Predictions of a model fitted to DFT (not first-principles results)

Calculations on the (100) surface of PbIn2Se4 (Pnma) with ML-RPBE yield a RPBE adsorption energy of H of 0.83 eV.
Calculations on a Mg2ZnInPd4(0001) slab (P312) with an ML model of the study of adsorption in HSE06 (starting from r2SCAN's structures) yield a HSE06-calculated hydrogen adsorption energy ΔE_H of -0.29 eV.
Calculations on a DyPdIn(11-21) slab (P-62m) with ML-RPBE yield a RPBE adsorption energy of H of -0.39 eV.
Calculations on a Ra6PdTe3(10-10) slab (P-3m1) with ML-DFT-r2SCAN yield an Ead of H using r²SCAN of -0.65 eV.
Calculations on a Sr3Zn3Ga8(102) slab (Immm) with an ML model of the study of adsorption in HSE06 (starting from r2SCAN's structures) yield a HSE06-calculated carbon adsorption energy ΔE_C of 3.41 eV.
With ML-DFT-r2SCAN, we obtain for the (101) surface of LuTi2Au4 (I4/mmm) an Ead of Cl using r²SCAN of -2.34 eV.
With ML-RPBE, we obtain for the (11-21) surface of HfPdGa (P-62m) a RPBE adsorption energy of H of -0.69 eV.
With ML-RPBE, we obtain for a Hf4MnN2(10-17) slab (R-3m) a RPBE adsorption energy of O of -3.20 eV.